1. Li(110)/W₂C(101) interface: ML-r2SCAN+rVV10 (remark: this method failed a lab check) work of separation (WoS) 2.68 J/m^2
2. I-4 Cu2ZnSnS4(001) on F-43m InP(100), fit 2: ML-r2SCAN+rVV10 (remark: this method failed a lab check) work of separation (WoS) 1.98 J/m^2
3. TiN(100)/cubic CdSe(111)A interface: ML-r2SCAN+rVV10 (remark: this method failed a lab check) work of separation (WoS) 0.72 J/m^2
4. Cr₂AlC(0001)/KNdTe₂(0001) interface: ML-r2SCAN+rVV10 (remark: this method failed a lab check) work of separation (WoS) 0.36 J/m^2
5. Pnma BeAl2O4(101) on Ia-3 Dy2O3(110): ML-r2SCAN+rVV10 (remark: this method failed a lab check) work of separation (WoS) 2.31 J/m^2
6. Sc₂Te₃(001)/K₂PdCl₄(201) interface: ML-r2SCAN+rVV10 (remark: this method failed a lab check) work of separation (WoS) 0.41 J/m^2
7. F-43m CuI(110) on P3221 SiO2(10-10): ML-r2SCAN+rVV10 (remark: this method failed a lab check) work of separation (WoS) 0.83 J/m^2
8. BaGeO₃(001)/GaP(110) interface: ML-r2SCAN+rVV10 (remark: this method failed a lab check) work of separation (WoS) 0.67 J/m^2